Values estimated by a neural network:

We ran ML-r2SCAN+rVV10 on the Cu(111)/1L-ZrSe2 junction and found that its unrelaxed work of separation W_sep is 1.04 J/m^2. When SrY2Ag2Al7(01-18) (#166) is calculated with ML-r2SCAN, the surface energy per unit area is 1.18 J/m^2. We ran ML-r2SCAN on MnSn3 (P63/mmc) and found that its modulus of rigidity is 20.0 GPa. When BaCu5As2S5(10-10) (#164) is calculated with an ML model of the study of adsorption in HSE06+D4 (starting from r2SCAN+rVV10's structures), the adsorption energy of sulfur from HSE06 with the D4 dispersion correction is -0.03 eV. We ran ML-r2SCAN on amorphous zinc germanium oxide (Zn0.94Ge0.06O1.06) (remark: a learned potential made the glass) and found that its total dielectric constant (electronic + ionic) is 11.9. We ran ML-r2SCAN on a neutral missing Mn atom in SrMn3P2 (#12) (Mn-rich) and found that its defect formation energy is 0.90 eV. When Mg2P2O7(012) (#14) is calculated with ML-r2SCAN, the surface energy per unit area is 0.78 J/m^2. When LaRh4Sn (#146) is calculated with ML-r2SCAN, quasi-harmonic to first order, the average linear CTE at 300 K (r2SCAN) is 9.7 ppm/K.